# Surrogate-model predictions for real and hypothetical materials

Task: estimate the ML-HSE06+SOC result for the InGaAs (In fraction 0.125)–ZnCdSe (Zn fraction 0.9375) heterointerface, coherently strained to (001)-oriented GaAs (remark: this method failed a lab check).
Answer: CBO (Zn0.9375Cd0.0625Se relative to In0.125Ga0.875As) 0.20 eV

Q: What does ML-HSE06+SOC give for the InAs–Zn0.1875Cd0.8125S0.6875Se0.3125 heterointerface, coherently strained to (001)-oriented GaSb (remark: this method failed a lab check)?
A: The CBO (Zn0.1875Cd0.8125S0.6875Se0.3125 relative to InAs) is 0.45 eV.

Task: estimate the ML-HSE06+SOC result for the AlSb–InAsP (P fraction 0.625) heterointerface, coherently strained to (001)-oriented AlAs0.25Sb0.75 (remark: this method failed a lab check).
Answer: CBO (InAs0.375P0.625 relative to AlSb) -1.02 eV

Task: estimate the ML-HSE06+SOC result for the In0.875Ga0.125As0.75Sb0.25–InAlAs (In fraction 0.875) heterointerface, coherently strained to (110)-oriented GaSb (remark: this method failed a lab check).
Answer: CBO (In0.875Al0.125As relative to In0.875Ga0.125As0.75Sb0.25) 0.00 eV

Q: What does ML-HSE06+SOC give for Si0.71875Ge0.28125/Si0.8125Ge0.1875 on Ge(110) (remark: this method failed a lab check)?
A: The CBO (Si0.8125Ge0.1875 relative to Si0.71875Ge0.28125) is -0.06 eV.

Q: What does ML-HSE06+SOC give for In0.5625Ga0.4375As/In0.375Al0.625P on InP(001) (remark: this method failed a lab check)?
A: The CBO (In0.375Al0.625P relative to In0.5625Ga0.4375As) is 0.57 eV.

Task: estimate the ML-HSE06+SOC result for the AlAsP (P fraction 0.0625)–In0.625Al0.375As0.25P0.75 heterointerface, coherently strained to (110)-oriented GaAs (remark: this method failed a lab check).
Answer: CBO (In0.625Al0.375As0.25P0.75 relative to AlAs0.9375P0.0625) 0.06 eV

Q: What does ML-HSE06+SOC give for the InAlAs (In fraction 0.3125)–In0.3125Al0.6875As0.5Sb0.5 heterointerface, coherently strained to (001)-oriented InP (remark: this method failed a lab check)?
A: The CBO (In0.3125Al0.6875As0.5Sb0.5 relative to In0.3125Al0.6875As) is 0.22 eV.

Q: What does ML-HSE06+SOC give for the Al0.25Ga0.75As0.6875Sb0.3125–AlAsSb (Sb fraction 0.3125) heterointerface, coherently strained to (001)-oriented GaAs (remark: this method failed a lab check)?
A: The CBO (AlAs0.6875Sb0.3125 relative to Al0.25Ga0.75As0.6875Sb0.3125) is -0.27 eV.

Q: What does ML-HSE06+SOC give for AlAs0.375P0.625/In0.9375Ga0.0625P on GaAs0.375P0.625(001) (remark: this method failed a lab check)?
A: The CBO (In0.9375Ga0.0625P relative to AlAs0.375P0.625) is 0.02 eV.

Q: What does ML-HSE06+SOC give for the InAlAs (In fraction 0.75)–HgMgS (Hg fraction 0.5625) heterointerface, coherently strained to (001)-oriented InAs (remark: this method failed a lab check)?
A: The CBO (Hg0.5625Mg0.4375S relative to In0.75Al0.25As) is -0.13 eV.

Q: What does ML-HSE06+SOC give for Hg0.625Zn0.375Se/Cd0.375Mg0.625S0.0625Se0.9375 on GaSb(110) (remark: this method failed a lab check)?
A: The CBO (Cd0.375Mg0.625S0.0625Se0.9375 relative to Hg0.625Zn0.375Se) is 1.27 eV.